GaC4N2H4Cl3 (110) surface in C2/c, monoclinic, from the bulk band edges | ML-hybrid DFT (HSE06) | VBM depth below vacuum: 8.0 eV
CsGe2Te2PO13 in C2/c, (11-2) surface, from the bulk band edges | ML-hybrid DFT (HSE06) | VBM depth below vacuum: 8.7 eV
AcYTl4S6 (101) surface in Pnma, orthorhombic, from the bulk band edges | ML-r²SCAN+rVV10 | VBM depth below vacuum: 4.7 eV
FrYMo2O8 (10-12) surface in P-3m1, trigonal, from the bulk band edges | ML-hybrid DFT (HSE06) | VBM depth below vacuum: 8.7 eV